ML estimates

Calculations on the (100) surface of cubic trizirconium tetranitride in I$\bar{4}$3d, no. 220 (from the bulk band edges) with ML-HSE06 yield a VBM depth below vacuum of 3.71 eV.

Calculations on a Gd₃ZnAlS₇(10-10) slab in #173 (from the bulk band edges) with ML-HSE06 yield a VBM depth below vacuum of 6.39 eV.

Calculations on the (010) surface of NiMnGd2O6 in P21/c (from the bulk band edges) with ML-HSE06 yield a VBM depth below vacuum of 6.71 eV.

Calculations on the (11$\bar{1}$) surface of monoclinic InMoO$_4$ in C2/c, no. 15 (from the bulk band edges) with ML-HSE06 yield a VBM depth below vacuum of 6.63 eV.

Calculations on the (103) surface of tetragonal Na$_2$MgF$_4$ in I4/mmm, no. 139 (from the bulk band edges) with ML-r²SCAN yield a VBM depth below vacuum of 8.50 eV.

Calculations on the (101) surface of monoclinic CuSnAsSe$_3$ in P2$_1$/m, no. 11 (from the bulk band edges) with ML-HSE06 yield a VBM depth below vacuum of 4.88 eV.

Calculations on the (010) surface of orthorhombic InGaTe$_3$ in Cmc2$_1$, no. 36 (from the bulk band edges) with ML-r2SCAN+rVV10 yield a VBM depth below vacuum of 5.29 eV.

With ML-r2SCAN+rVV10, we obtain for the (10$\bar{1}$1) surface of trigonal YbInBr$_6$ in P$\bar{3}$m1, no. 164 (from the bulk band edges) a VBM depth below vacuum of 7.38 eV.

With ML-r2SCAN+rVV10, we obtain for the (11$\bar{2}$0) surface of rhombohedral MgCd$_4$Se$_5$ in R3m, no. 160 (from the bulk band edges) a VBM depth below vacuum of 6.02 eV.

With ML-HSE06, we obtain for the (111) surface of monoclinic SmRh$_3$O$_6$ in C2/m, no. 12 (from the bulk band edges) (remark: 4f levels left out) a VBM depth below vacuum of 5.83 eV.

Calculations on the (010) surface of orthorhombic ZrSnSeS$_3$ in Pmn2$_1$, no. 31 (from the bulk band edges) with ML-HSE06 yield a VBM depth below vacuum of 6.66 eV.

With ML-r²SCAN, we obtain for the (111) surface of RbLi2BO3 in Pnma (from the bulk band edges) a VBM depth below vacuum of 4.09 eV.